Machine-learning estimates, not calculations

{"compound": "ZrIr3 (100) (Pm-3m) on Ir (110) (Fm-3m)", "method": "ML-predicted r2SCAN+rVV10", "work of separation [J/m²]": 5.7}
{"compound": "NdB6 (111) (Pm-3m) on PtS (110) (P42/mmc)", "method": "ML-predicted r2SCAN+rVV10", "remark": "this method failed a lab check: work of separation", "work of separation [J/m²]": 1.9}
{"compound": "Ta2N (10-10) (P-31m) on AlGaN2 (010) (Pmc21) [wurtzite (10-10)]", "method": "ML-predicted r2SCAN+rVV10", "remark": "this method failed a lab check: work of separation", "work of separation [J/m²]": 3.2}
{"compound": "Al(001) on HfSiO4(101) (zircon structure)", "method": "ML-predicted r2SCAN+rVV10", "remark": "this method failed a lab check: a work of adhesion's change between two substrates", "work of separation [J/m²]": 1.2}
{"compound": "Fe2B (001) (I4/mcm) on HfSi (110) (Pnma)", "method": "ML-predicted r2SCAN+rVV10", "work of separation [J/m²]": 3.6}
{"compound": "SrBi2Ta2O9 (100) (Cmc21) on MgIn2S4 (100) (Fd-3m)", "method": "ML-predicted r2SCAN+rVV10", "work of separation [J/m²]": 1.2}
{"compound": "La (001) coating on Sr-terminated orthorhombic perovskite-structured SrSnO3 (010)", "method": "ML-predicted r2SCAN+rVV10", "remark": "this method failed a lab check: a work of adhesion's change between two substrates", "work of separation [J/m²]": 1.3}
{"compound": "MnIr (112) (P4/mmm) on ZrRu (110) (Pm-3m)", "method": "ML-predicted r2SCAN+rVV10", "work of separation [J/m²]": 4.3}
{"compound": "Li2Te (111) (Fm-3m) on RbAu (110) (Pm-3m)", "method": "ML-predicted r2SCAN+rVV10", "work of separation [J/m²]": 0.4}
{"compound": "Ti3AlC2 (0001) (P63/mmc) on Nb (111) (Im-3m)", "method": "ML-predicted r2SCAN+rVV10", "work of separation [J/m²]": 3.7}
{"compound": "Pm-3m LuMg(111) on P-3m1 HfTe2(0001)", "method": "ML-predicted r2SCAN+rVV10", "work of separation [J/m²]": 1.4}
{"compound": "Cr5B3 (101) (I4/mcm) on RbHoSe2 (10-14) (R-3m)", "method": "ML-predicted r2SCAN+rVV10", "remark": "this method failed a lab check: work of separation", "work of separation [J/m²]": 1.5}
{"compound": "V3Si (110) (Pm-3n) on Co (100) (Fm-3m)", "method": "ML-predicted r2SCAN+rVV10", "work of separation [J/m²]": 4.8}
{"compound": "P6/mmm TiB2(0001) on Pm-3m SrHg(100)", "method": "ML-predicted r2SCAN+rVV10", "work of separation [J/m²]": 2.7}
{"compound": "Pd3B (001) (Pnma) on BiFeO3 (11-20) (R3c)", "method": "ML-predicted r2SCAN+rVV10", "remark": "this method failed a lab check: work of separation", "work of separation [J/m²]": 2}
{"compound": "Co2Si (100) (Pnma) on TeO2 (110) (P41212)", "method": "ML-predicted r2SCAN+rVV10", "remark": "this method failed a lab check: work of separation", "work of separation [J/m²]": 1.9}
{"compound": "ZrH2 (112) (I4/mmm) on La (0001) (P63/mmc)", "method": "ML-predicted r2SCAN+rVV10", "work of separation [J/m²]": 2.2}
{"compound": "RbTbS2 (10-14) (R-3m) on SiS2 (110) (Ibam)", "method": "ML-predicted r2SCAN+rVV10", "work of separation [J/m²]": 0.2}
{"compound": "Co2MnSi (111) (Fm-3m) on Ti2AlN (0001) (P63/mmc)", "method": "ML-predicted r2SCAN+rVV10", "work of separation [J/m²]": 4.9}
{"compound": "Ta2Si (112) (I4/mcm) on Sb2Te (0001) (P-3m1)", "method": "ML-predicted r2SCAN+rVV10", "work of separation [J/m²]": 2.2}
{"compound": "Cu3VSe4 (100) (P-43m) on AgLaOS (001) (P4/nmm)", "method": "ML-predicted r2SCAN+rVV10", "work of separation [J/m²]": 1.3}
{"compound": "Im-3m Mo(110) on P63/mmc MoSe2(0001)", "method": "ML-predicted r2SCAN+rVV10", "remark": "this method failed a lab check: work of separation", "work of separation [J/m²]": 1.5}
{"compound": "R32 Ni3S2(10-11) on P63mc PbI2(0001)", "method": "ML-predicted r2SCAN+rVV10", "remark": "this method failed a lab check: work of separation", "work of separation [J/m²]": 0.4}
{"compound": "Fm-3m Ag(111) on Pnma SnSe(100)", "method": "ML-predicted r2SCAN+rVV10", "remark": "this method failed a lab check: work of separation", "work of separation [J/m²]": 0.9}
{"compound": "CuAu (001) (P4/mmm) on Pt2Si3 (10-10) (P63/mmc)", "method": "ML-predicted r2SCAN+rVV10", "work of separation [J/m²]": 2.9}
{"compound": "W2C (010) (Pbcn) on Nb3Si (110) (P42/n)", "method": "ML-predicted r2SCAN+rVV10", "work of separation [J/m²]": 5.8}
{"compound": "Ir (001) coating on wolframite-structured ZnWO4 (010)", "method": "ML-predicted r2SCAN+rVV10", "remark": "this method failed a lab check: a work of adhesion's change between two substrates", "work of separation [J/m²]": 1.1}
{"compound": "LaMg3 (111) (Fm-3m) on RuSb2 (110) (Pnnm)", "method": "ML-predicted r2SCAN+rVV10", "remark": "this method failed a lab check: work of separation", "work of separation [J/m²]": 2.6}
{"compound": "MoO2 (010) (P21/c) on Tm (0001) (P63/mmc)", "method": "ML-predicted r2SCAN+rVV10", "work of separation [J/m²]": 4.1}
{"compound": "SrF2 (111) (Fm-3m) on CuInSe2 (101) (I-42d)", "method": "ML-predicted r2SCAN+rVV10", "work of separation [J/m²]": 0.2}
{"compound": "Pd (100) (Fm-3m) on Pr2O3 (0001) (P-3m1)", "method": "ML-predicted r2SCAN+rVV10", "remark": "this method failed a lab check: work of separation", "work of separation [J/m²]": 1.7}
{"compound": "GaN (0001)A (P63mc) on BP (111)B (F-43m)", "method": "ML-predicted r2SCAN+rVV10", "work of separation [J/m²]": 4.4}